Output of a DFT surrogate for materials that may not exist

We ran ML-r²SCAN on Si0.69Y0.16Al0.15O0.76N0.73 glass (remark: a learned potential made the glass) and found that its static dielectric constant is 9.

When amorphous Bi54Zr46 oxide is calculated with ML-r²SCAN (remark: a learned potential made the glass), the static dielectric constant is 25.